A fitted model's guesses for real and hypothetical materials (not calculations):

At the ML-r²SCAN level, Re2Rb4O9 (No. 5) shows an ε(0) of 6.9.
At the ML-r²SCAN+rVV10 level, the ZnGe2P2 (101) surface (No. 22) shows an E_surf of 0.97 J m-2.
According to ML-r²SCAN+rVV10 with HSE06 band edges, the MgTi2O5 (001) (Cmcm)/RbErS2 (10-11) (R-3m) interface, lattice match 3 (remark: 4f levels left out) has a valence band discontinuity ΔE_v (positive if higher in MgTi2O5) of -1.60 eV.
According to ML-r²SCAN, Ti7SiN8 (No. 225) has an electrical resistivity at 300 K of 37.4 μΩ·cm.
According to ML-r²SCAN, OsP2 (No. 58) (at T = 300 K) has an isotopically pure lattice thermal conductivity of 49 W/(m K).
At the ML-r²SCAN+rVV10 level, the Sr3As4 (010) surface (No. 43) (from the bulk band edges) shows an ionisation energy of 3.64 eV.
According to ML-HSE, a lanthanum monovacancy in La2Li9As5 (No. 186) (remark: further charges may be stable) has a charge-state transition level (0/+) referenced to the VBM of 0.14 eV.
According to ML-r²SCAN, a dilute La solute in Mn (P4132) has a solution energy referenced to the solute's elemental chemical potential of 1.91 eV.
At the ML-r²SCAN level, the Ir7Ca3B2 (001) surface (No. 118) shows a workfunction of 3.13 eV.
At the ML-r²SCAN level, Fe3Ti2As2 (No. 160) shows an ε(0) of 55.6.
At the ML-r²SCAN level, a neutral nickel monovacancy in AuNiZr (No. 63) (in the nickel-rich limit) shows a formation energy of 1.40 eV.
According to ML-r²SCAN+rVV10 with HSE06 band edges, the LaTaO4 (100) (P21/c)/GaP (110) (F-43m) interface has a valence band discontinuity ΔE_v (positive if higher in LaTaO4) of -3.26 eV.